Learned estimates of DFT results for known or invented materials

| formula | space group | system | method | remark | result |
|---|---|---|---|---|---|
| Na$_6$CdCl$_8$ | No. 225 | point defect $\mathrm{Eu_{Na}}$, defect formation energy minimized over growth conditions | ML-r²SCAN with HSE06 band edges | further charges may be stable | defect formation energy with E$_F$ halfway between the VBM and CBM -0.14 eV |
| ordered ZnTe$_{0.25}$Se$_{0.75}$ | No. 160 | point defect $\mathrm{Mn_{Zn}}$, defect formation energy minimized over growth conditions | ML-r²SCAN+rVV10 with HSE06 band edges | further charges may be stable | defect formation energy with E$_F$ halfway between the VBM and CBM -0.08 eV |
| Hg2CdZnS4 | I-42m | Au on Cd's site, in the growth that favours it most | ML-r²SCAN with HSE06 band edges | further charges may be stable | defect formation energy with E$_F$ halfway between the VBM and CBM 0.79 eV |
| Zn$_3$BeO$_4$ | No. 121 | point defect $\mathrm{N_{O}}$ | an ML model of the study of a defect (r²SCAN, against HSE06's band edges) | further charges may be stable | formation energy of the defect with the Fermi level at mid-gap, under growth conditions that favour it 2.58 eV |
| Ag$_6$Zn$_3$As$_4$S$_{12}$ | No. 146 | point defect $\mathrm{V_{Ag}}$, defect formation energy minimized over growth conditions | ML-r²SCAN with HSE06 band edges | further charges may be stable | defect formation energy with E$_F$ halfway between the VBM and CBM -0.16 eV |
| Na$_4$Ca$_2$MgSi$_2$N$_6$ | No. 12 | point defect $\mathrm{Eu_{Ca}}$, defect formation energy minimized over growth conditions | ML-r²SCAN with HSE06 band edges | further charges may be stable | defect formation energy with E$_F$ halfway between the VBM and CBM 0.35 eV |
| CsP$_2$Se$_3$ | No. 62 | point defect $\mathrm{N_{Se}}$, defect formation energy minimized over growth conditions | ML-r²SCAN+rVV10 with HSE06 band edges | further charges may be stable | defect formation energy with E$_F$ halfway between the VBM and CBM 1.90 eV |
| MgVO$_2$ | No. 12 | point defect $\mathrm{Mg_{V}}$, defect formation energy minimized over growth conditions | ML-r²SCAN with HSE06 band edges | further charges may be stable | defect formation energy with E$_F$ halfway between the VBM and CBM -0.11 eV |